Estimates, from a fitted model

For each compound: ML-estimated shear modulus [GPa]; ML-estimated bulk modulus [GPa]
RhB2, 119 260
Sr2YAg3O7, 47.7 108
orthorhombic SrScAgTe3 (Cmcm), 20.7 41.2
B3F4, 5.4 9.1
ZrTiPd, 48.0 133
NaZnSF9, 12.6 23.6
KSi3HO7, 31.7 48.4
Rh2N, 77 262
Y2Ni2Ga, 36.2 87
Zn2Si, 51 77
HfC0.31N0.69 (Fm-3m), 187 269
SrH4SeO4.5S1.5, 13.7 30.2
Sm2Hf2S7, 42.0 86
GaBMo, 131 223
cubic Mg1.84Cd0.16Si0.44Sn0.55Bi0.01 (Fm-3m), 36.4 48.0
AlIn3Na10S3Te8, 9.1 21.4
Ca0.92Ni4Sb7.93Sn4.07, 41.5 80
CaFe(CO3)2, 40.7 99
NiS3Pb, 23.4 45.1
Ti4GeCl3, 36.1 58
GeHfMg6O10, 90 148
TiCrCo2O7, 46.4 103
TbTa2N, 78 175
Nd4Fe6Ni3O18, 70 166